Surrogate-model predictions

| crystal | symmetry | case | functional | result |
|---|---|---|---|---|
| monoclinic gallium sesquioxide | - | Cr–F defect pair (Cr(i)–F(O)) | surrogate DFT-HSE06 | pair binding energy (F(O)^+ + Cr(i)^+ -> (F(O)-Cr(i))^2+, isolated defects minus complex) -0.38 eV |
| sinoite (disilicon dinitride oxide) | - | Ni–vacancy defect pair (Ni(i)–V(Si)) | ML-DFT-HSE06 | pair binding energy (V(Si)^2- + Ni(i)^+ -> (V(Si)-Ni(i))^-, isolated defects minus complex) 4.88 eV |
| cubic diamond (carbon) | - | C–Pt defect pair (C(i)–Pt(C)) | ML-estimated DFT-HSE06 | pair binding energy (Pt(C)^+ + C(i)^+ -> (Pt(C)-C(i))^2+, isolated defects minus complex) 3.35 eV |
| α-quartz silicon(IV) oxide | - | Y–Br defect pair (YSi–BrO) | ML-estimated DFT-HSE06 | pair binding energy (Br(O)^+ + Y(Si)^+ -> (Br(O)-Y(Si))^2+, isolated defects minus complex) 1.59 eV |
| Ge (germanium) | - | Te–Si defect pair (TeGe–SiGe) | ML-estimated DFT-HSE06 | pair binding energy (Si(Ge)^0 + Te(Ge)^2+ -> (Si(Ge)-Te(Ge))^2+, isolated defects minus complex) -0.08 eV |
| C-type scandium sesquioxide | - | Ni–Co defect pair (Ni(i)–Co(i)) | surrogate DFT-HSE06 | pair binding energy (E_F = E_v + E_g/2, isolated defects minus complex) -0.03 eV |
| bixbyite diindium trioxide | - | vacancy–C defect pair (VIn–CO) | ML-predicted DFT-HSE06 | pair binding energy (neutral defects, isolated defects minus complex) 6.47 eV |
| 4H-SiC | P63mc | Ru on Si's site next to W on Si's site | estimated DFT-HSE06 | pair binding energy (Ru(Si)^+ + W(Si)^2+ -> (Ru(Si)-W(Si))^3+, isolated defects minus complex) -0.71 eV |
| α-aluminum(III) oxide | - | Hf–Fe defect pair (HfAl–FeAl) | ML-estimated DFT-HSE06 | pair binding energy (Fe(Al)^+ + Hf(Al)^+ -> (Fe(Al)-Hf(Al))^2+, isolated defects minus complex) -0.22 eV |
| cubic boron monoarsenide | F-43m | vacancy–Ga defect pair (VAs–GaAs) | ML-DFT-HSE06 | pair binding energy (Ga(As)^0 + V(As)^+ -> (Ga(As)-V(As))^+, isolated defects minus complex) 0.52 eV |
| zinc-blende GaAs | F-43m | B on Ga's site next to Ge on Ga's site | ML-predicted DFT-HSE06 | pair binding energy (p-type limit, E_F = E_v, isolated defects minus complex) -0.03 eV |
| beta-trisilicon tetranitride | - | Sn–Fe defect pair (SnSi–FeSi) | estimated DFT-HSE06 | pair binding energy (Fe(Si)^2- + Sn(Si)^0 -> (Fe(Si)-Sn(Si))^2-, isolated defects minus complex) 0.11 eV |
| rutile tin(IV) oxide | P42/mnm | Cr–Si defect pair (Cr(i)–Si(O)) | surrogate DFT-HSE06 | pair binding energy (n-type limit, E_F = E_c, isolated defects minus complex) 1.85 eV |
| monoclinic zirconium(IV) oxide | - | H–Ag defect pair (H(i)–Ag(Zr)) | estimated DFT-HSE06 | pair binding energy (Ag(Zr)^3- + H(i)^- -> (Ag(Zr)-H(i))^4-, isolated defects minus complex) -0.2 eV |
| monoclinic HfO2 | P21/c | interstitial Li next to interstitial O | estimated DFT-HSE06 | pair binding energy (Li(i)^+ + O(i)^+ -> (Li(i)-O(i))^2+, isolated defects minus complex) -0.06 eV |
| InGaZnO4 (indium gallium zinc oxide) | P2/m | Sc–Be defect pair (ScIn–BeIn), ordered mixed crystal | ML-predicted DFT-HSE06 | pair binding energy (n-type limit, E_F = E_c, isolated defects minus complex) 0.08 eV |